At the ML-r²SCAN level, MnRuPtZn (F-43m) shows an imaginary part of the dielectric function at 633 nm of 25.6. At the ML-r²SCAN level, Li2CoTe2F (P-3m1) shows an imaginary part of the dielectric function at 633 nm of 11.3. At the ML-r²SCAN level, Rb4MnAg7Au12 (I4/mmm) shows an imaginary part of the dielectric function at 633 nm of 11.4. At the ML-r²SCAN level, VRh6Ir2 (C2/m) shows an imaginary part of the dielectric function at 633 nm of 41.5. According to ML-r²SCAN, YCu2 (P6/mmm) has an imaginary part of the dielectric function at 633 nm of 8.6. At the ML-r²SCAN level, In3FePd8Au9 (Pbcm) shows an imaginary part of the dielectric function at 633 nm of 16.9. According to ML-r²SCAN, WSb2 (I4/mcm) has an imaginary part of the dielectric function at 633 nm of 20.4. At the ML-r²SCAN level, Mo8W (I4/mmm) shows an imaginary part of the dielectric function at 633 nm of 31.4. At the ML-r²SCAN level, LaCa2MgAg4 (R-3m) shows an imaginary part of the dielectric function at 633 nm of 10.2. At the ML-r²SCAN level, Sr2Rh4AgSi3 (P-4m2) shows an imaginary part of the dielectric function at 633 nm of 16.1. At the ML-r²SCAN level, TiCr3Si2B12Mo10 (Pmma) shows an imaginary part of the dielectric function at 633 nm of 25.9. At the ML-r²SCAN level, SnPtP (P21/m) shows an imaginary part of the dielectric function at 633 nm of 18.6. At the ML-r²SCAN level, Ti2PtCu2AuNi2 (P-4m2) shows an imaginary part of the dielectric function at 633 nm of 27.5. At the ML-r²SCAN level, La8PtCu2 (C2/m) shows an imaginary part of the dielectric function at 633 nm of 22.8. At the ML-r²SCAN level, Sr2Mg6GaP (R-3m) shows an imaginary part of the dielectric function at 633 nm of 20.3. At the ML-r²SCAN level, Ag3Mn (Immm) shows an imaginary part of the dielectric function at 633 nm of 10.0.